Approximate values from a learned model for known or invented materials:

When CsY2AsS2(01-11) surface [P-3m1] (from the bulk band edges) is calculated with ML-DFT (r2SCAN), the VBM depth below vacuum is 3.71 eV.
We ran ML-DFT (r2SCAN) on Y4TiGe3O14(0001) surface [R-3m] (from the bulk band edges) and found that its VBM depth below vacuum is 6.74 eV.